Machine-learning estimates, not calculations

compound; space group; case; method; result
Si-I; -; Cr in an interstitial position complexed with H in an interstitial position (Cr_i–H_i); surrogate hybrid DFT (HSE06); pair binding energy (isolated defects minus complex) for Cr_i^• + H_i′ -> (Cr_i–H_i)^× 1.61 eV
wurtzite BeO; P6_3mc, hexagonal; C substituting for O complexed with C substituting for O (C_O–C_O); ML-predicted hybrid DFT (HSE06); pair binding energy (isolated defects minus complex) for C_O^•• + C_O^•• -> (C_O–C_O)^•••• 1.41 eV
monoclinic ZrO2; -; H in an interstitial position complexed with Ni in an interstitial position (H_i–Ni_i); ML-hybrid DFT (HSE06); pair binding energy (isolated defects minus complex) for H_i^• + Ni_i^•• -> (H_i–Ni_i)^••• -0.18 eV
ZB InP; -; B substituting for In complexed with Si substituting for In (B_In–Si_In); estimated hybrid DFT (HSE06); pair binding energy (isolated defects minus complex) for B_In^× + Si_In^• -> (B_In–Si_In)^• -0.09 eV
wurtzite AlN; P63mc; P on Al's site next to a vacancy of N; ML-estimated hybrid DFT (HSE06); pair binding energy (isolated defects minus complex) for neutral pair from neutral constituents 2.38 eV
cubic BN; F-43m, cubic; Sr substituting for B complexed with H in an interstitial position (Sr_B–H_i); ML-predicted hybrid DFT (HSE06); pair binding energy (isolated defects minus complex) for Sr_B^• + H_i^• -> (Sr_B–H_i)^•• 1.09 eV
3C-SiC; F-43m; B on Si's site next to Ge on Si's site; estimated hybrid DFT (HSE06); pair binding energy (isolated defects minus complex) for Fermi level at the conduction band minimum 0 eV
CuAu-type GaInAs2; -; B substituting for In complexed with Cr in an interstitial position (B_In–Cr_i), an ordered alloy; surrogate hybrid DFT (HSE06); pair binding energy (isolated defects minus complex) for B_In^× + Cr_i^•• -> (B_In–Cr_i)^•• 0.17 eV
diamond-cubic Ge; -; vacancy complexed with Cr in an interstitial position (V_Ge–Cr_i); surrogate hybrid DFT (HSE06); pair binding energy (isolated defects minus complex) for V_Ge′ + Cr_i^• -> (V_Ge–Cr_i)^× 2.36 eV
theta-Al2O3; C2/m, monoclinic; O on the Al site complexed with Co in an interstitial position (O_Al–Co_i); ML-estimated hybrid DFT (HSE06); pair binding energy (isolated defects minus complex) for Fermi level at the valence band maximum -1.06 eV
cubic In2O3; -; Re substituting for In complexed with Na in an interstitial position (Re_In–Na_i); ML-hybrid DFT (HSE06); pair binding energy (isolated defects minus complex) for Re_In^•••• + Na_i^• -> (Re_In–Na_i)^••••• -1.33 eV
2H-MoS2; P6_3/mmc, hexagonal; Ta substituting for Mo complexed with vanadium in an interstitial position; ML-hybrid DFT (HSE06); pair binding energy (isolated defects minus complex) for Ta_Mo′ + vanadium_i^•• -> (Ta_Mo–vanadium_i)^• 0.96 eV
tetragonal SrTiO3; I4/mcm; Be on Ti's site next to Zr on Ti's site; ML-predicted hybrid DFT (HSE06); pair binding energy (isolated defects minus complex) for Be_Ti^× + Zr_Ti^× + h⁺ -> (Be_Ti–Zr_Ti)^• 0.27 eV
rhombohedral LaAlO3; R-3c; Mg on Al's site next to Re on Al's site; estimated hybrid DFT (HSE06); pair binding energy (isolated defects minus complex) for neutral pair from neutral constituents 4.13 eV
zinc-blende GaAs; -; Ga monovacancy complexed with K in an interstitial position (V_Ga–K_i); surrogate hybrid DFT (HSE06); pair binding energy (isolated defects minus complex) for Fermi level at the valence band maximum 0.49 eV
HfSiO4; I41/amd; As on Si's site next to P on O's site; surrogate hybrid DFT (HSE06); pair binding energy (isolated defects minus complex) for As_Si^• + P_O^• -> (As_Si–P_O)^•• 0.53 eV
monoclinic ZrHfO4; Pc, monoclinic; Se substituting for O complexed with Li in an interstitial position (Se_O–Li_i), an ordered alloy; surrogate hybrid DFT (HSE06); pair binding energy (isolated defects minus complex) for Se_O^•••••• + Li_i^• -> (Se_O–Li_i)^••••••• -0.57 eV
m-HfO2; -; Ag substituting for Hf complexed with Al substituting for Hf (Ag_Hf–Al_Hf); ML-hybrid DFT (HSE06); pair binding energy (isolated defects minus complex) for Ag_Hf′′′ + Al_Hf′ -> (Ag_Hf–Al_Hf)′′′′ -0.08 eV
alpha-quartz SiO2; -; C in an interstitial position complexed with Cu in an interstitial position (C_i–Cu_i); ML-hybrid DFT (HSE06); pair binding energy (isolated defects minus complex) for neutral pair from neutral constituents 3.89 eV
GaSb-I; -; F substituting for Sb complexed with Sn substituting for Ga (F_Sb–Sn_Ga); ML-estimated hybrid DFT (HSE06); pair binding energy (isolated defects minus complex) for Fermi level at the valence band maximum 0.06 eV
wurtzite GaN; P63mc; Al on Ga's site next to Se on N's site; estimated hybrid DFT (HSE06); pair binding energy (isolated defects minus complex) for Al_Ga^× + Se_N^• -> (Al_Ga–Se_N)^• -0.09 eV
anatase TiO2; I4_1/amd, tetragonal; In substituting for Ti complexed with Y substituting for Ti (In_Ti–Y_Ti); surrogate hybrid DFT (HSE06); pair binding energy (isolated defects minus complex) for In_Ti′ + Y_Ti′ -> (In_Ti–Y_Ti)′′ -0.14 eV
rutile SnO2; P4_2/mnm, tetragonal; Ga substituting for Sn complexed with Si substituting for O (Ga_Sn–Si_O); ML-estimated hybrid DFT (HSE06); pair binding energy (isolated defects minus complex) for Ga_Sn′ + Si_O^•• -> (Ga_Sn–Si_O)^• 2.11 eV
β-Si3N4; -; Se substituting for N complexed with a N monovacancy (Se_N–V_N); ML-predicted hybrid DFT (HSE06); pair binding energy (isolated defects minus complex) for Se_N′ + V_N′′ -> (Se_N–V_N)′′′ 1.37 eV